Estimates, from a fitted model

# ML-estimated elastic constant C44 [GPa]; ML-estimated Debye temperature [K]; ML-estimated volume per atom [Å³]; ML-estimated isotropic shear modulus [gigapascals]
Tm0.7In0.3As (space group Fm-3m), 32.3 255 23.4 41
Mg0.08Al2Zn0.74Fe0.162Rh0.018O4, 143 745 9.56 100
In0.3Mg0.7, 18.8 257 23.0 17
AgCl6Rb2Sb, 7.8 170 30.0 9
Sr3Tm4O9, 54 387 15.22 63
selenium(VI) fluoride (SeF6) (space group Im-3m), 2.11 147 15.25 4.0
DyGaAg4, 43.2 247 18.50 38
Y0.89Ho0.11, 25.0 225 32.8 25
Yb2Ti2S7, 32.2 303 20.1 34
LaRh4Sn8 (space group I4/mmm), 52 270 21.2 54
Cd2Si (space group Fm-3m), 32.8 271 21.9 33
ErB2Pd2C, 46.2 337 12.40 64
Fe0.73Ti2.27O4, 76 591 10.67 70
CaFI, 13.2 207 25.0 15
Rb3NaCr2O8, 13.9 271 17.32 15
SrHfBr2O8, 27.7 282 15.35 25
CdGd2S4, 30.4 237 25.1 23